Task: estimate the ML-r²SCAN result for cubic YAlF6 (Fm-3m, #225) (remark: without LO-TO splitting).
Answer: ω_max(Γ) 681 1/cm

Q: What does ML-HSE give for the (02-21) surface of ScTh2PN2S (R3m) (from the bulk band edges)?
A: The IP is 4.2 eV.

Q: What does ML-r2SCAN+rVV10 with HSE06 band edges give for Pcca BiGaO3(001) on P-3m1 HfSe2(0001)?
A: The VBO (film − the substrate) is -1.3 eV.

Q: What does ML-r²SCAN give for cubic MgRhAuAl (F-43m, #216)?
A: The Drude plasma energy ħΩ_p is 7.3 eV.

Task: estimate the ML model of a learned potential result for a-Ga13S24Sb58Te5.
Answer: density 5.3 g/cc

Q: What does ML-r²SCAN give for the interface between IrSn and BeTe (110)?
A: The γ_int is 0.9 J/m².

Task: estimate the ML-r²SCAN result for the (0001) surface of hexagonal SrMoN2 (P6_3/mmc, #194).
Answer: IP 3.0 eV

Task: estimate the ML-r²SCAN result for monoclinic Y2Mg6Ni25Pt3Au12 (P2_1/m, #11).
Answer: room-temperature resistivity 20 μΩ cm

Q: What does an ML model of the study of a defect (r2SCAN, against HSE06's band edges) give for H in an interstitial position in monoclinic ordered BeSiSb0.5As1.5 (Pc, #7) (remark: further charges may be stable)?
A: The defect formation energy for a midgap Fermi level, minimized over the allowed atomic chemical potentials is 1.9 eV.

Task: estimate the ML-r2SCAN+rVV10 with HSE06 band edges result for Sr (111)/CaWO4 (001).
Answer: n-SBH 0.6 eV

Q: What does ML-r2SCAN+rVV10 give for the (110) surface of orthorhombic Ba2MgAs2 (Cmc2_1, #36) (from the bulk band edges)?
A: The IP is 3.2 eV.

Q: What does ML-DD-RSH-CAM give for a Nb-for-Sc substitution in monoclinic Na3Mg3Sc3TeSe8 (Cm, #8) (remark: further charges may be stable)?
A: The trap level E_t − E_v (0/+) is 1.0 eV.

Task: estimate the ML-r²SCAN result for monoclinic DyLuPaBi3O10 (P2_1/m, #11) (remark: 4f levels left out).
Answer: predicted E_g 2.6 eV

Task: estimate the ML-r²SCAN result for monoclinic La3Pt3Zn8 (C2/m, #12).
Answer: Drude plasma energy ħΩ_p 3.5 eV

Q: What does ML-r2SCAN+rVV10 give for ML α-In2Se3 (octahedral In down) on a NiSi2 (110) electrode?
A: The unrelaxed work of adhesion is 0.7 J/m².

Task: estimate the ML-r2SCAN and HSE06 result for AgBr2 (Pbca).
Answer: electronic part of the relative permittivity (ε_el) 6.8

Task: estimate the ML-r²SCAN result for Mo in dilute solid solution in Rh (rhodium metal).
Answer: solution enthalpy referenced to the pure solute element -1.0 eV

Task: estimate the ML model of an optimally tuned hybrid with spin-orbit coupling result for CaZrGeO5 (P-1).
Answer: predicted E_g 6.7 eV

Q: What does ML-r²SCAN give for Re3Y on amorphous SiO2 (remark: a learned potential made the glass; this method failed a lab check)?
A: The effective work function (EWF) is 3.4 eV.

Task: estimate the ML-r2SCAN+rVV10 result for ML ZrS3 on a Cu (111) electrode.
Answer: unrelaxed work of adhesion 1.5 J/m²

Q: What does ML-GW (G0W0 from r2SCAN) give for In5GaCuTe5Se7 (P63)?
A: The predicted E_g is 0.9 eV.

Q: What does ML-r²SCAN give for orthorhombic ordered Ca1.5Sr0.5Al2O5 (Pca2_1, #29)?
A: The static dielectric constant κ is 10.

Q: What does ML-r²SCAN give for cubic RhAsO (P2_13, #198)?
A: The electron effective mass m* is 1.7 m0.

Q: What does an ML model of a dielectric-dependent hybrid + SOC give for SrTiO3/Pb0.5Sr0.5SnO3, strained to KTaO3 (001) (remark: this method failed a lab check)?
A: The CBO (second layer − the first layer) is 0.3 eV.